Estimates from a network trained on simulations for possibly hypothetical materials:

Crystal; Space group; Theory; Direct absorption onset at α = 10 μm⁻¹ [eV]
Ca2VO4; R3m; ML-r2SCAN+U shifted to the HSE06 gap; 4.7
triclinic C8H10MnO4; P-1, triclinic; ML-r2SCAN+rVV10 shifted to the HSE06 gap; 5.6
monoclinic RhBr2Cl; C2/m, monoclinic; ML-r2SCAN+rVV10 shifted to the HSE06 gap; 3.0
rhombohedral Ca2Si3S; R-3m, rhombohedral; ML-r2SCAN shifted to the HSE06 gap; 2.3
Pb3ZrGe2O9; Cm; ML-r2SCAN shifted to the HSE06 gap; 4.7
HgWF6; R-3; ML-r2SCAN+U shifted to the HSE06 gap; 4.1
trigonal LiHgPaCl6; P-31c, trigonal; ML-r2SCAN+rVV10 shifted to the HSE06 gap; 2.5
Rb4NpS5; C2/m; ML-r2SCAN+rVV10 shifted to the HSE06 gap; 2.2
monoclinic Ba2Ra8Ti2Mn5O24; P21, monoclinic; ML-r2SCAN+U shifted to the HSE06 gap; 4.1
trigonal CsAgGeF6; P312, trigonal; ML-r2SCAN shifted to the HSE06 gap; 8.4
monoclinic Al7O2F17; P2/c, monoclinic; ML-r2SCAN shifted to the HSE06 gap + SOC; 9.2
hexagonal Eu2LuC3N6Cl3; P-6, hexagonal; ML-r2SCAN shifted to the HSE06 gap; 2.7
orthorhombic Y3Ag3ZrSe8; Pccn, orthorhombic; ML-r2SCAN+rVV10 shifted to the HSE06 gap; 2.6
monoclinic CsRbSiSe2Te; C2/m, monoclinic; ML-r2SCAN+rVV10 shifted to the HSE06 gap; 3.7
monoclinic Rb5Co2F12; C2/m, monoclinic; ML-r2SCAN+U shifted to the HSE06 gap; 4.6
rhombohedral BaRa7MnTi7O24; R3m, rhombohedral; ML-r2SCAN+U shifted to the HSE06 gap; 4.1
trigonal BaMoSbO6; P-31c, trigonal; ML-r2SCAN+U shifted to the HSE06 gap; 3.2
monoclinic Al9H19ClN2O2S2Si; Pc, monoclinic; ML-r2SCAN+rVV10 shifted to the HSE06 gap; 4.5
Se16H10FNOS; P-1; ML-r2SCAN+rVV10 shifted to the HSE06 gap; 2.7
monoclinic SrAs2F12; C2, monoclinic; ML-r2SCAN+rVV10 shifted to the HSE06 gap; 9.1
monoclinic AgBi4Nb3O14; C2/c, monoclinic; ML-r2SCAN shifted to the HSE06 gap; 4.3
tetragonal P2Se3O11; I-4m2, tetragonal; ML-r2SCAN shifted to the HSE06 gap; 5.1
Tl3Ca2AuO6; C2/m; ML-r2SCAN shifted to the HSE06 gap; 2.7
monoclinic Tl2UO2F4; C2/m, monoclinic; ML-r2SCAN shifted to the HSE06 gap; 5.1
rhombohedral Ba2Sr2In2I5Cl5; R3m, rhombohedral; ML-r2SCAN shifted to the HSE06 gap + SOC; 3.9
Ti3MnO6; Cmc21; ML-r2SCAN+U shifted to the HSE06 gap; 1.8
monoclinic C10H8MgO6; C2/c, monoclinic; ML-r2SCAN+rVV10 shifted to the HSE06 gap; 4.0
monoclinic Ga2Te2ClBr; Cm, monoclinic; ML-r2SCAN shifted to the HSE06 gap + SOC; 3.1
trigonal Y3Ga5SiO14; P3, trigonal; ML-r2SCAN shifted to the HSE06 gap; 6.3
K2NiF4; I4/mmm; ML-r2SCAN+U shifted to the HSE06 gap; 7.2
monoclinic K2Nb3Br9; C2/m, monoclinic; ML-r2SCAN+rVV10 shifted to the HSE06 gap; 1.8
Cu2(AsO4)(OH); Pnnm; ML-r2SCAN+U shifted to the HSE06 gap; 3.5